Surrogate-model predictions

Crystal  Functional  Remark  Work of separation W_sep [J/m²]
Ba2BiSbO6(10-11)/Ge2ON2(100) interface  estimated r²SCAN+rVV10  -  1.17
Hf(0001) on top of HfSi(210) (FeB type)  estimated r²SCAN+rVV10  this method has passed no lab check, and failed one on pairs that react  3.9
Na(110) on TiSi2(111) (C49 structure)  estimated r²SCAN+rVV10  this method has passed no lab check, and failed one on pairs that react  1.21
Sr(111) on top of MoB(110) (α-MoB type)  estimated r²SCAN+rVV10  this method has passed no lab check, and failed one on pairs that react  2.12
LaZn5(10-10)/Lu(10-11) interface  estimated r²SCAN+rVV10  -  2.77
RbTmO2(10-14)/CuGaSe2(101) interface  estimated r²SCAN+rVV10  -  0.61
Au(111) on BaO-ended BaSnO3(001) (cubic perovskite structure)  estimated r²SCAN+rVV10  this method failed a lab check: a work of adhesion's change between two substrates  0.58
Fd-3m ZrW2(110) on I4/mmm TiH2(112)  estimated r²SCAN+rVV10  -  4.45
Pnma CoB(210) on P4/mmm TiAl(110)  estimated r²SCAN+rVV10  -  4.3
Sn(100) on top of MoC(10−10) (tungsten carbide type)  estimated r²SCAN+rVV10  this method has passed no lab check, and failed one on pairs that react  1.97
WC(10-10)/Cu3TaSe4(100) interface  estimated r²SCAN+rVV10  this method failed a lab check: work of separation  1.06
HgIn(10-14)/SiC(110) (F-43m) interface  estimated r²SCAN+rVV10  this method failed a lab check: work of separation  1.66
AgMg(110) on La2SiO5(−101) (X1 oxyorthosilicate structure)  estimated r²SCAN+rVV10  this method failed a lab check: a work of adhesion's change between two substrates  0.91
Pnma TiSi(110) on Fm-3m Pd(110)  estimated r²SCAN+rVV10  -  3.94
Pnma Ca2SiO4(010) on P63/mmc MgMoN2(0001)  estimated r²SCAN+rVV10  -  2.19
Sb(0001)/Ag2BaSnSe4(010) interface  estimated r²SCAN+rVV10  this method failed a lab check: work of separation  0.33